Machine-learning estimates, not calculations

Q: What does surrogate HSE06 give for a Cl atom occupying a C site next to an extra, interstitial N atom in 4H-SiC?
A: The binding energy of the complex formed via Cl_C(+1) + N_i(-1) → Cl_C–N_i(0) is 1.77 eV.

Q: What does estimated HSE06 give for Ga substituting for As next to a Ni atom at an interstitial site in zinc-blende GaAs in F-43m?
A: The charge-conserving binding energy for Ga_As(-1) + Ni_i(0) → Ga_As–Ni_i(-1) is 0.73 eV.

Q: What does surrogate HSE06 give for the Sr-on-Si substitution as a nearest neighbour of interstitial F in α-quartz SiO2 in P3221?
A: The binding energy, neutral complex from neutral partners is 2.3 eV.

Task: estimate the surrogate HSE06 result for interstitial K next to interstitial Na in SiGe, ordered as zinc blende (the real alloy is random).
Answer: complex binding energy with E_F at the conduction band's bottom 0.09 eV

Task: estimate the ML-HSE06 result for one Sc atom in place of a host Hf atom in the first coordination shell of substitutional Cu on the Hf site in monoclinic HfO2 in P21/c (remark: shallow levels aren't counted).
Answer: ε(+1/0) above the valence band maximum 0.53 eV

Task: estimate the ML-estimated HSE06 result for the Al_Ca-N_i complex in fluorite CaF2 (remark: shallow levels aren't counted).
Answer: 0/-2 level relative to the VBM 9.01 eV

Task: estimate the ML-predicted HSE06 result for a Cl_Se substitution beside an Al atom occupying a W site in bulk 2H-WSe2 (remark: shallow levels aren't counted).
Answer: ε(-1/-2) above the valence band maximum 0.62 eV

Q: What does ML-predicted HSE06 give for a single C atom replacing O immediately neighbouring one Ge atom in place of a host Zn atom in wurtzite ZnO (remark: shallow levels aren't counted)?
A: The position of the +2/+1 level above the VBM is 0.71 eV.

Task: estimate the ML-estimated r2SCAN result for the P interstitial [+3] in zinc-blende ZnSe.
Answer: migration barrier 1.47 eV

Task: estimate the ML-predicted HSE06 result for the Nb_Sr substitutional defect with a single N atom replacing O as its nearest neighbour in tetragonal SrTiO3.
Answer: binding energy evaluated at the host's own trapped hole's level -0.57 eV

Q: What does estimated r2SCAN give for In_Zr bound to a nearest-neighbour Zr vacancy, q = -5 in ZrO2 (tetragonal)?
A: The migration barrier is 2.7 eV.

Task: estimate the ML-predicted HSE06 result for K occupying one In site directly beside the O_i defect in bixbyite In2O3 in Ia-3 (remark: shallow levels aren't counted).
Answer: 0/-1 ionization level above the VBM 1.54 eV

Q: What does estimated HSE06 give for the In_C-Fe_i complex in cubic diamond (C) (remark: shallow levels aren't counted)?
A: The energy of the +1/0 transition above the valence band top is 2.25 eV.

Task: estimate the ML-estimated HSE06 result for the nearest-neighbour pair of Pd at a site normally held by Si and the Au_Si substitutional defect in diamond cubic Si in Fd-3m (remark: shallow levels aren't counted).
Answer: energy of the 0/-1 transition above the valence band top 0.6 eV

Q: What does ML-HSE06 give for Re on Al's site next to Sc on Al's site in wurtzite AlN in P63mc?
A: The binding energy (Fermi level at the conduction band's bottom) is 0.34 eV.

Q: What does ML-HSE06 give for Hf on Ge's site next to N on Ge's site in germanium?
A: The complex binding energy for total charge 0 is 1.15 eV.

Q: What does estimated HSE06 give for the W-on-Y substitution immediately neighbouring substitutional C on the Y site in C-type Y2O3?
A: The pair binding energy (C_Y(-1) + W_Y(+1) → C_Y–W_Y(0)) is 1.81 eV.

Q: What does ML-estimated HSE06 give for O on S's site next to P on W's site in bulk 2H-WS2?
A: The binding energy in the neutral charge state is 0.07 eV.

Q: What does ML-predicted HSE06 give for arsenic in place of one titanium atom paired with a chlorine atom occupying an oxygen site in rutile TiO2 in P42/mnm?
A: The energy lowering upon pairing, As_Ti(-1) + Cl_O(+1) → As_Ti–Cl_O(0) is 0.29 eV.

Q: What does ML-HSE06 give for substitutional Al on the Hf site and the Na-on-Hf substitution side by side in Hf0.5Zr0.5O2 in hafnia's polar orthorhombic form, with Hf and Zr in alternate (001) planes?
A: The association energy for Al_Hf(-1) + Na_Hf(-1) → Al_Hf–Na_Hf(-2) is 0.98 eV.

Q: What does ML-estimated HSE06 give for C on N's site next to Sn on Si's site in β-Si3N4?
A: The binding energy (positive if they attract) (Fermi level at the valence band's top) is 0.32 eV.

Task: estimate the ML-r2SCAN result for mobile interstitial W with charge +1 in Al2O3 (corundum).
Answer: migration barrier 2.85 eV

Task: estimate the surrogate HSE06 result for a nearest-neighbor pair of a Be interstitial and Si at an In site in cubic InP in F-43m.
Answer: binding energy at E_F = the conduction band's bottom 0.48 eV

Q: What does surrogate HSE06 give for Sc occupying one Si site and Sn at a site normally held by Si on neighbouring sites in hafnon, HfSiO4 (remark: shallow levels aren't counted)?
A: The ε(0/-1) above the valence band maximum is 0.87 eV.

Q: What does ML-r2SCAN give for Fe_int carrying total charge 0 in GeO2 in P42/mnm (rutile)?
A: The kinetic barrier to long-range diffusion is 0.35 eV.

Task: estimate the estimated r2SCAN result for migration of interstitial N in Cu2O in Pn-3m (cuprite, charge -3).
Answer: migration barrier 1.04 eV

Q: What does ML-estimated HSE06 give for substitutional Mg on the Si sublattice beside substitutional Be on the Si sublattice in Si2N2O in Cmc21?
A: The pair binding energy at total charge -3 is -0.64 eV.

Q: What does surrogate HSE06 give for P on O's site next to interstitial F in litharge-type SnO?
A: The pair binding energy at total charge -2 is 0.05 eV.

Q: What does surrogate HSE06 give for a nearest-neighbor pair of a Na interstitial and substitutional Zn on the Ga sublattice in alpha-GaN?
A: The binding energy (positive if they attract) (Zn_Ga(-1) + Na_i(+1) → Zn_Ga–Na_i(0)) is 0.71 eV.

Q: What does ML-r2SCAN give for Ru migration by the interstitial mechanism in BN in P63/mmc (hexagonal, charge +1)?
A: The migration energy is 0.48 eV.

Q: What does ML-HSE06 give for Na on Zn's site next to interstitial Co in zinc-blende ZnS?
A: The binding energy for E_F pinned at mid-gap is 0.72 eV.

Q: What does ML-estimated r2SCAN give for Ga in interstitial configuration in charge state 0 in BeO (wurtzite)?
A: The migration barrier is 1.04 eV.